Estimated by a model fitted to DFT

crystal; functional; remark; result
Ag (001)/LaInO₃ (001) (orthorhombic perovskite structure); ML-predicted r²SCAN+rVV10; this method failed a lab check: a work of adhesion's change between two substrates; separation work 1 J/m^2
P4/mmm FePt(101) on F-43m BeTe(111)B; ML-predicted r²SCAN+rVV10; this method failed a lab check: work of separation; ideal work of separation (W_sep) 1.14 J/m^2
AlN (101̄0)/NaI (100) stack; ML-predicted r²SCAN+rVV10; -; ideal work of separation (W_sep) 0.45 J/m^2
Ag (111)/Sn-terminated SrSnO₃ (010) (orthorhombic perovskite structure); ML-predicted r²SCAN+rVV10; this method failed a lab check: a work of adhesion's change between two substrates; separation work 1.19 J/m^2
Fm-3m KCl(110) on I-42d CuAlS2(110); ML-predicted r²SCAN+rVV10; -; ideal work of separation (W_sep) 0.53 J/m^2
P63/mmc Ti2InN(0001) on Fm-3m HfB12(111); ML-predicted r²SCAN+rVV10; -; ideal work of separation (W_sep) 8.59 J/m^2
SrRuO₃ (010)/CoGa (110) stack; ML-predicted r²SCAN+rVV10; -; ideal work of separation (W_sep) 2.4 J/m^2
LaOS (111)/CdO (100) stack; ML-predicted r²SCAN+rVV10; -; ideal work of separation (W_sep) 0.79 J/m^2
Zr (0001)/Mo₅Si₃ (101) (W5Si3 structure); ML-predicted r²SCAN+rVV10; this method has passed no lab check, and failed one on pairs that react; separation work 4.38 J/m^2
AgCl (110)/SrMg₂As₂ (0001) stack; ML-predicted r²SCAN+rVV10; -; ideal work of separation (W_sep) 1.24 J/m^2
Ti₆Ge₅ (110)/ThTe (110) stack; ML-predicted r²SCAN+rVV10; -; ideal work of separation (W_sep) 1.99 J/m^2
Bi (0001)/CdF₂ (110) (fluorite structure); ML-predicted r²SCAN+rVV10; this method failed a lab check: a work of adhesion's change between two substrates; separation work 0.48 J/m^2
Pnma MoGe2(001) on P63/mmc NiAs(10-10); ML-predicted r²SCAN+rVV10; -; ideal work of separation (W_sep) 2.53 J/m^2
hexagonal Co (101̄0)/Ca₄Sb₂O (001) stack; ML-predicted r²SCAN+rVV10; this method failed a lab check: work of separation; ideal work of separation (W_sep) 1.49 J/m^2
Pt₃Ge (101)/PrMg (100) stack; ML-predicted r²SCAN+rVV10; -; ideal work of separation (W_sep) 3.74 J/m^2
Cu₂ZnSiS₄ (010)/RbSmO₂ (0001) stack; ML-predicted r²SCAN+rVV10; -; ideal work of separation (W_sep) 0.25 J/m^2
ZnAl₂S₄ (111)/CaCrO₄ (100) stack; ML-predicted r²SCAN+rVV10; -; ideal work of separation (W_sep) 0.83 J/m^2
Sb₂S₃ (101)/cubic PbTiO₃ (110) stack; ML-predicted r²SCAN+rVV10; -; ideal work of separation (W_sep) 0.62 J/m^2
Fm-3m Ni(100) on R-3m Pt2Te3(0001); ML-predicted r²SCAN+rVV10; -; ideal work of separation (W_sep) 1.96 J/m^2
Pb (111)/SiO₂ (101) (α-cristobalite structure); ML-predicted r²SCAN+rVV10; this method failed a lab check: a work of adhesion's change between two substrates; separation work 0.21 J/m^2
Pm-3m SrTl(111) on Fm-3m Pt(111); ML-predicted r²SCAN+rVV10; -; ideal work of separation (W_sep) 3.02 J/m^2
K₂Te (111)/Mg₃Sb₂ (0001) stack; ML-predicted r²SCAN+rVV10; -; ideal work of separation (W_sep) 0.68 J/m^2
La (111)/Mg-terminated KMgF₃ (001) (cubic perovskite structure); ML-predicted r²SCAN+rVV10; this method failed a lab check: a work of adhesion's change between two substrates; separation work 0.62 J/m^2
PtSe₂ (0001)/ZrRh₃ (110) stack; ML-predicted r²SCAN+rVV10; -; ideal work of separation (W_sep) 2.02 J/m^2